Rough figures, taken from calculations and perturbed at random

approximate r2SCAN gives diffusion of Ti-site Hf via Ti vacancies in anatase titanium dioxide (net charge -4) (remark: The r2SCAN search in 216 sites also met a path whose top is at only about 2.3 eV) a migration barrier in the (1 0 -1) plane of 2.8 eV. approximate r2SCAN predicts that Al migration by the interstitial mechanism in BAs (F-43m) (zinc-blende, charge +1) (remark: In r2SCAN a form with the displaced host atom further from the guest, or the host further rearranged, lies up to 0.7 eV below the lowest compact form) has a migration barrier for 3D diffusion of 1.26 eV. approximate r2SCAN predicts that interstitial Ag diffusion in zircon-type ZrSiO4 (singly positive) has an E_mig along [0 0 1] of 0.23 eV. approximate r2SCAN gives diffusion of Ta-site Ge via Ta vacancies in rock-salt tantalum carbide (remark: The lowest form has the vacancy as far from the guest as the definition allows, so they may repel, and be kept together only by the definition) a migration barrier for 3D diffusion of 3.92 eV. approximate r2SCAN gives interstitial Hf diffusion in zinc-blende ZnTe (doubly positive) a migration barrier for 3D diffusion of 0.94 eV. approximate r2SCAN gives interstitial Br diffusion in θ-aluminum oxide (singly positive) an E_mig along [0 1 0] of 0.15 eV. approximate r2SCAN predicts that diffusion of Ni-site Mo via Ni vacancies in fluorite-type nickel disilicide (remark: In r2SCAN the search met a form with two or more host atoms on other elements' sites, 2.7 eV under the path's top; The r2SCAN search in 96 sites also met a path whose top is at only about 2.5 eV) has a migration barrier for 3D diffusion of 3.7 eV. approximate HSE06 predicts that Ag migration by the interstitial mechanism in La2O3 (P-3m1) (hexagonal, charge +1) has a migration barrier in the (0 0 1) plane of 0.75 eV.